{"compound": "O₂₄V₇Bi", "space_group": "Fmmm", "method": "ML-r2SCAN", "K0 [GPa]": 45.0}